Machine-learning estimates, not calculations

| Compound | Symmetry | System | Method | Result |
|---|---|---|---|---|
| ZrSiO4 | I41/amd | migration of interstitial Pd, zircon-type, charge +1 | surrogate r2SCAN | long-range migration barrier 0.39 eV |
| fluorite CaF2 | - | Pd_i, q = 0 | ML-estimated HSE06 | migration barrier 0.77 eV |
| polar orthorhombic HfO2 | - | N interstitial in the +5 charge state | ML-predicted r2SCAN | migration barrier 0.99 eV |
| cubic GaP | F-43m, No. 216 | interstitial vanadium diffusion, zinc-blende, 2+ charge state | ML-predicted r2SCAN meta-GGA | migration barrier 1.46 eV |
| zinc-blende BAs | - | Zr on the B site paired with a B vacancy carrying total charge 0 | ML-estimated HSE06 | hopping barrier for long-range diffusion 4.25 eV |
| zinc-blende AlAs | - | 0 state of W on the Al site paired with a Al vacancy | ML-predicted HSE06 | long-range migration barrier 2.2 eV |
| ZnTe | F-43m | interstitial C diffusion, zinc-blende, charge 0 | surrogate HSE06 | diffusion barrier 0.81 eV |
| In2O3 | Ia-3 | Ti interstitial carrying total charge +2, bixbyite | ML-r2SCAN | migration energy 1.66 eV |
| SnO | - | +1 state of Ti_i, tetragonal | ML-estimated r2SCAN | kinetic barrier to long-range diffusion 1.12 eV |
| YF3 | - | N_F with a neighbouring V_F [-1], orthorhombic | surrogate r2SCAN | energy barrier for diffusion (excluding formation) 0.86 eV |
| ZnS | F-43m | Ga migration by the interstitial mechanism, zinc-blende, charge +1 | ML-estimated HSE06 | activation energy for migration 0.97 eV |
| wurtzite BeO | - | Ga on the O site paired with a O vacancy in the -1 charge state | ML-r2SCAN | hopping barrier for long-range diffusion 4.4 eV |
| ZnSe | F-43m | interstitially diffusing Be in the +2 charge state, zinc-blende | ML-r2SCAN | migration barrier 0.69 eV |
| TiSi2 | - | W substituting Si and migrating via a Si vacancy, C54 | surrogate r2SCAN | migration barrier 1.75 eV |
| fcc Al | - | H_Al–V_Al complex | ML-estimated r2SCAN | activation energy for migration 0.9 eV |
| tetragonal ZrO2 | - | diffusing In interstitials in charge state +3 | surrogate r2SCAN | migration energy 2.18 eV |
| GeO2 | P42/mnm | S migration by the interstitial mechanism, rutile, charge +2 | ML-r2SCAN | migration barrier 1.48 eV |
| wurtzite GaN | - | interstitial Zr atom, q = +3 | estimated r2SCAN | migration barrier 1.77 eV |
| wurtzite AlN | - | +2 state of Se_N–V_N pair | ML-predicted r2SCAN | kinetic barrier to long-range diffusion 4.82 eV |
| HfZrO4 | - | Mn interstitial, q = +2, ordered ferroelectric | surrogate r2SCAN | kinetic barrier to long-range diffusion 2.44 eV |
| 3C-SiC | - | Bi_C bound to a nearest-neighbour C vacancy with charge +1 | ML-r2SCAN | activation energy for migration 6.68 eV |
| Ga2O3 | - | diffusing W interstitials with charge +4, β-phase | surrogate r2SCAN | rate-limiting migration barrier 1.42 eV |
| ZrN | Fm-3m | vacancy-assisted Mn on N sites (with V_N), rock-salt | ML-predicted r2SCAN | migration enthalpy 3.67 eV |
| zinc-blende GaAs | - | Ta(Ga) diffusing via V(Ga) carrying total charge -4 | ML-HSE06 | long-range migration barrier 2.11 eV |
| Al2O3 | - | diffusing Nb interstitials with charge 0, θ-phase | ML-predicted r2SCAN | diffusion barrier 0.61 eV |
| SiGe | - | Zr(i)^+2, ordered zinc-blende | estimated r2SCAN | migration energy 1.92 eV |
| Ge | - | Sb_Ge bound to a nearest-neighbour Ge vacancy [+2], diamond-cubic | ML-predicted r2SCAN | rate-limiting migration barrier 1.19 eV |
| C | - | diffusing As interstitials in charge state 0, diamond-cubic | estimated r2SCAN | migration energy 4.44 eV |
| HfSiO4 | I41/amd | migration of interstitial Ag, zircon-type, charge +2 | ML-HSE06 | migration enthalpy 0.28 eV |
| TiO2 | - | Te_O bound to a nearest-neighbour O vacancy in charge state +2, anatase | ML-r2SCAN | migration barrier 2.41 eV |
| zinc-blende CdTe | - | 0 state of B_int | ML-r2SCAN | migration barrier 0.7 eV |
| LiTaO3 | R3c | S(O) diffusing via V(O) [+2], rhombohedral | ML-predicted HSE06 | migration barrier 2.03 eV |